Learned estimates of DFT results for possibly hypothetical materials (not first-principles results)

P-3m1 Mg3Sb2(0001) on Pbca HfO2(010) | ML-r²SCAN+rVV10 with HSE06 band edges | valence band offset ΔEv (positive if lower in HfO2): 4.65 eV